Surrogate-model predictions

In2O3, substitutional W on the In sublattice diffusing with a In vacancy in charge state 0, bixbyite
functional: estimated r2SCAN
migration barrier: 3.24 eV

β-Si3N4, extra, interstitial potassium atom beside interstitial hydrogen
functional: ML-estimated HSE06
charge-neutral pair binding energy: 4.01 eV

wurtzite ZnO, Cl_O-Sc_Zn complex
functional: ML-predicted HSE06
defect-pair binding energy for Cl_O(+1) + Sc_Zn(+1) → Cl_O–Sc_Zn(+2): -0.75 eV

zinc-blende ZnTe, H interstitial paired with interstitial K
functional: ML-estimated HSE06
Fermi-level-dependent binding energy at the conduction band's bottom: 0.63 eV

rutile TiO2, one Si atom in place of a host Ti atom as a nearest neighbour of one C atom in place of a host Ti atom
functional: ML-predicted HSE06
reaction energy gain for C_Ti(+2) + Si_Ti(+1) → C_Ti–Si_Ti(+3): 0.61 eV

Hf0.5Zr0.5O2 in hafnia's polar orthorhombic form, with Hf and Zr in alternate (001) planes, Zn on the Zr sublattice adjacent to substitutional Sr on the Hf site
functional: ML-predicted HSE06
fixed-charge binding energy for Sr_Hf(0) + Zn_Zr(-2) → Sr_Hf–Zn_Zr(-2): 1.17 eV

rock-salt MgO, complex of beryllium on the magnesium site and interstitial cobalt
functional: surrogate HSE06
binding energy when E_F lies at the conduction band's bottom: 1.25 eV

baddeleyite (ZrO2), Ga_Zr substitution paired with tin in place of one zirconium atom
functional: ML-estimated HSE06
E_B (neutral): 0.19 eV